{"formula": "amorphous Sb49La44Sc7 oxynitride with 39% N", "xc": "ML-DFT (r2SCAN)", "remark": "a learned potential made the glass", "predicted bandgap with tail states [eV]": 2.3}
{"formula": "amorphous Si4As27Se69", "xc": "ML-hybrid DFT (HSE06)", "remark": "a learned potential made the glass", "predicted bandgap without tail states [eV]": 2.3}
{"formula": "amorphous Ga6As6Sb26Se62", "xc": "ML-r2SCAN+D3", "remark": "a learned potential made the glass", "predicted bandgap without tail states [eV]": 1.4}
{"formula": "amorphous Si65Al24Sr11 oxynitride with 9% N", "xc": "ML-DFT (r2SCAN)", "remark": "a learned potential made the glass", "predicted bandgap with tail states [eV]": 4.0}
{"formula": "amorphous As27Ge16Te47Sb10", "xc": "ML-hybrid DFT (HSE06)", "remark": "a learned potential made the glass", "predicted bandgap without tail states [eV]": 1.3}
{"formula": "amorphous Si0.65Mg0.21Sc0.14O1.126N0.396", "xc": "ML-DFT (r2SCAN)", "remark": "a learned potential made the glass", "predicted bandgap with tail states [eV]": 3.3}
{"formula": "amorphous Si77Al23 oxide", "xc": "ML-hybrid DFT (HSE06)", "remark": "a learned potential made the glass", "predicted bandgap with tail states [eV]": 6.1}
{"formula": "amorphous (SiO2)0.639(Y2O3)0.238(Al2O3)0.122", "xc": "ML-hybrid DFT (HSE06)", "remark": "a learned potential made the glass", "predicted bandgap with tail states [eV]": 5.7}
{"formula": "amorphous Al56Ge36Ta8 oxide", "xc": "ML-DFT (r2SCAN)", "remark": "a learned potential made the glass", "predicted bandgap with tail states [eV]": 3.8}
{"formula": "amorphous (SiO2)0.641(SrO)0.254(Sc2O3)0.105", "xc": "ML-hybrid DFT (HSE06)", "remark": "a learned potential made the glass", "predicted bandgap with tail states [eV]": 5.6}
{"formula": "amorphous (Al2O3)0.55(La2O3)0.45", "xc": "ML-hybrid DFT (HSE06)", "remark": "a learned potential made the glass", "predicted bandgap with tail states [eV]": 5.2}
{"formula": "amorphous Si56Al32Mg12 oxide", "xc": "ML-hybrid DFT (HSE06)", "remark": "a learned potential made the glass", "predicted bandgap with tail states [eV]": 5.6}
{"formula": "amorphous Si13As30S57", "xc": "ML-r2SCAN+D3", "remark": "a learned potential made the glass", "predicted bandgap without tail states [eV]": 2.3}
{"formula": "amorphous Ga13Si12S75", "xc": "ML-hybrid DFT (HSE06)", "remark": "a learned potential made the glass", "predicted bandgap without tail states [eV]": 2.7}
{"formula": "amorphous Ga6Ge27Si20Te47", "xc": "ML-hybrid DFT (HSE06)", "remark": "a learned potential made the glass", "predicted bandgap without tail states [eV]": 1.5}
{"formula": "amorphous As81Ta19 oxide", "xc": "ML-DFT (r2SCAN)", "remark": "a learned potential made the glass", "predicted bandgap with tail states [eV]": 3.3}
{"formula": "amorphous As50S50 (at.%)", "xc": "ML-r2SCAN+D3", "remark": "a learned potential made the glass", "predicted bandgap without tail states [eV]": 1.9}
{"formula": "amorphous (SiO2)0.87(MgO)0.13", "xc": "ML-DFT (r2SCAN)", "remark": "a learned potential made the glass", "predicted bandgap with tail states [eV]": 4.7}
{"formula": "amorphous As29Te61Se10", "xc": "ML-r2SCAN+D3", "remark": "a learned potential made the glass", "predicted bandgap without tail states [eV]": 1.0}
{"formula": "amorphous Ga0.72Ti0.28O0.872N0.512", "xc": "ML-hybrid DFT (HSE06)", "remark": "a learned potential made the glass", "predicted bandgap with tail states [eV]": 3.2}
{"formula": "amorphous As42Se58", "xc": "ML-hybrid DFT (HSE06)", "remark": "a learned potential made the glass", "predicted bandgap without tail states [eV]": 2.2}
{"formula": "amorphous Ga0.41Ta0.41La0.18O0.975N0.623", "xc": "ML-DFT (r2SCAN)", "remark": "a learned potential made the glass", "predicted bandgap with tail states [eV]": 2.7}
{"formula": "amorphous (Al2O3)0.435(SiO2)0.387(La2O3)0.177", "xc": "ML-hybrid DFT (HSE06)", "remark": "a learned potential made the glass", "predicted bandgap with tail states [eV]": 5.5}
{"formula": "amorphous Y64Si30Ti6 oxynitride with 15% N", "xc": "ML-hybrid DFT (HSE06)", "remark": "a learned potential made the glass", "predicted bandgap with tail states [eV]": 4.1}
{"formula": "amorphous Ge32Se23Te45", "xc": "ML-r2SCAN+D3", "remark": "a learned potential made the glass", "predicted bandgap without tail states [eV]": 1.1}
{"formula": "amorphous (SiO2)0.658(Sc2O3)0.289(Ta2O5)0.054", "xc": "ML-hybrid DFT (HSE06)", "remark": "a learned potential made the glass", "predicted bandgap with tail states [eV]": 5.4}
{"formula": "amorphous Sn17Sb83", "xc": "ML-r2SCAN+D3", "remark": "a learned potential made the glass", "predicted bandgap without tail states [eV]": 1.1}
{"formula": "amorphous Si18As13Te69", "xc": "ML-hybrid DFT (HSE06)", "remark": "a learned potential made the glass", "predicted bandgap without tail states [eV]": 1.5}
{"formula": "amorphous Sb25Si18S57", "xc": "ML-r2SCAN+D3", "remark": "a learned potential made the glass", "predicted bandgap without tail states [eV]": 2.0}
{"formula": "amorphous Si0.71Sr0.29O1.202N0.339", "xc": "ML-DFT (r2SCAN)", "remark": "a learned potential made the glass", "predicted bandgap with tail states [eV]": 3.5}
{"formula": "amorphous (Al2O3)0.223(SiO2)0.462(Sc2O3)0.185(Ta2O5)0.131", "xc": "ML-DFT (r2SCAN)", "remark": "a learned potential made the glass", "predicted bandgap with tail states [eV]": 4.0}
{"formula": "amorphous (SiO2)0.573(Ta2O5)0.274(SrO)0.153", "xc": "ML-hybrid DFT (HSE06)", "remark": "a learned potential made the glass", "predicted bandgap with tail states [eV]": 5.0}